A fitted model's guesses for real and hypothetical materials (not calculations).

TaPt2 deposited on Ge(110); ML-r2SCAN with HSE06 band edges (remark: this method failed a lab check); n-SBH 0.58 eV
TiIr deposited on GaN(000-1); ML-r2SCAN with HSE06 band edges (remark: this method failed a lab check); n-SBH 0.70 eV
Pt7Cu deposited on CdZnTe2(110); ML-r2SCAN with HSE06 band edges (remark: this method failed a lab check); n-SBH 0.56 eV
Mg2Au on diamond(111); ML-r2SCAN with HSE06 band edges (remark: this method failed a lab check); n-SBH 4.31 eV
V2AlC deposited on BP(001); ML-r2SCAN with HSE06 band edges (remark: this method failed a lab check); n-SBH 0.98 eV
Zr3Ga2 deposited on AlGaAs2(001); ML-r2SCAN with HSE06 band edges (remark: this method failed a lab check); n-SBH 0.77 eV
ScSn2 deposited on c-BN(001); ML-r2SCAN with HSE06 band edges (remark: this method failed a lab check); n-SBH 3.02 eV
HfGa2 deposited on ZnO(10-10); ML-r2SCAN with HSE06 band edges (remark: this method failed a lab check); n-SBH -0.42 eV
VSi2 deposited on O-terminated diamond(111); ML-r2SCAN with HSE06 band edges (remark: this method failed a lab check); n-SBH 2.79 eV
Ni3Sb deposited on AlGaN2(10-10); ML-r2SCAN with HSE06 band edges (remark: this method failed a lab check); n-SBH 2.05 eV
MoIr3 deposited on AlSb(110); ML-r2SCAN with HSE06 band edges (remark: this method failed a lab check); n-SBH 0.90 eV
Cr deposited on 4H-SiC(000-1); ML-r2SCAN with HSE06 band edges (remark: this method failed a lab check); n-SBH 1.21 eV
MoNi3 deposited on Ga2AsP(001); ML-r2SCAN with HSE06 band edges (remark: this method failed a lab check); n-SBH 1.13 eV
TaAl3 deposited on SiGe(110); ML-r2SCAN with HSE06 band edges (remark: this method failed a lab check); n-SBH 0.61 eV
Ta3Sn deposited on 6H-SiC(0001); ML-r2SCAN with HSE06 band edges (remark: this method failed a lab check); n-SBH 0.61 eV
ZrAl3 deposited on AlSb(110); ML-r2SCAN with HSE06 band edges (remark: this method failed a lab check); n-SBH 0.88 eV
Ni2B on ZnTe(001); ML-r2SCAN with HSE06 band edges (remark: this method failed a lab check); n-SBH 1.35 eV
Pd3P deposited on 6H-SiC(0001); ML-r2SCAN with HSE06 band edges (remark: this method failed a lab check); n-SBH 1.25 eV
MoP deposited on InP(001); ML-r2SCAN with HSE06 band edges (remark: this method failed a lab check); n-SBH 0.37 eV
YPt3 deposited on Cd2SeTe(110); ML-r2SCAN with HSE06 band edges (remark: this method failed a lab check); n-SBH -0.17 eV
Ni2Si deposited on Cd2SeTe(110); ML-r2SCAN with HSE06 band edges (remark: this method failed a lab check); n-SBH -0.15 eV
La2Ni3 deposited on Ge(111); ML-r2SCAN with HSE06 band edges (remark: this method failed a lab check); n-SBH 0.49 eV
TiSb2 on c-BN(110); ML-r2SCAN with HSE06 band edges (remark: this method failed a lab check); n-SBH 2.87 eV
NiGa deposited on Si(001); ML-r2SCAN with HSE06 band edges (remark: this method failed a lab check); n-SBH 0.54 eV